Estimates, from a fitted model

# ML-estimated bandgap [eV]; ML-estimated volume per atom [Å³]; ML-estimated formation enthalpy [eV per atom]; ML-estimated shear modulus μ [gigapascals]
Zn2IP3 (C2/c), 1.79, 22.0, -0.40, 29.6
Mg2C2.82Si0.18, 2.31, 12.13, 0.10, 51
AgCeS2, 1.70, 22.6, -1.6, 27.4
Sn0.17Ca0.83S, 2.81, 23.3, -2.1, 37.6
Al4Cd2B2S2O17, 6.01, 12.26, -2.5, 37.4
Na2HC3N2.2F0.8O3, 4.39, 11.74, -1.1, 12.4
Yb0.2Er1.8Ir2O7, 0.38, 11.82, -2.3, 74
Ga1.98Cu0.02O3 (C2/m), 4.63, 10.45, -2.3, 79
PbNb2Ti2O11 (Cm), 2.87, 12.31, -2.7, 62
Yb0.75Lu0.25VO4, 3.70, 12.93, -3.1, 56
Eu0.95Sr0.05Cd2Sb2, 0.51, 29.7, -0.60, 20.8
TlBiP2S5.9O0.1, 1.86, 23.9, -0.41, 13.6
Na2Sn0.97Al0.14I5.86, 1.51, 40.0, -0.9, 4.84
Cs2Ge3HgSe8, 2.17, 31.2, -0.64, 10.0
AlMn0.1Ga1.9S, 1.34, 19.56, -0.48, 31.7
BaDyCuS3, 2.33, 23.0, -1.9, 32.2
Tl0.96Rb0.04BiP2S7, 1.83, 24.3, -0.38, 13.9
GeSb, 0.63, 26.3, -0.02, 23.7
Zn0.2Mg0.8Ga2O4, 5.19, 10.25, -2.5, 87
RbAlS2 (R-3m), 4.43, 27.6, -1.6, 10.3
RbErAlSbTe5, 1.07, 34.3, -0.9, 12.9
Ge3.92Sn0.08TeSe3, 0.78, 24.9, -0.25, 17.3
Cs2PbS3, 1.92, 36.1, -0.9, 6.9
Zn0.71Be0.29Se, 3.32, 21.0, -0.9, 33.8
Li2ZrWO6 (Pnn2), 3.94, 10.78, -2.8, 67
Co2HgS4, 0.83, 17.23, -0.45, 39.3
Na2ZnSiSe4, 3.00, 23.8, -1.0, 14.3
La0.9Nd0.1TaO4, 4.31, 13.57, -3.5, 65
Bi0.97Y0.03GaO3, 2.93, 13.65, -1.7, 43.1
Sr0.95Ba0.05Te, 3.57, 36.9, -2.0, 22.2
Co3TeO5F, 2.81, 11.59, -1.5, 49.2
InSb0.94As0.06, 0.16, 33.8, -0.16, 22.4